Machine-learning estimates, not calculations

According to ML-predicted HSE06, a nearest-neighbor pair of a Cr atom at an interstitial site and a S atom occupying an O site in monoclinic HfO2 (remark: shallow levels aren't counted) has a ε(+1/0) above the valence band maximum of 3.65 eV.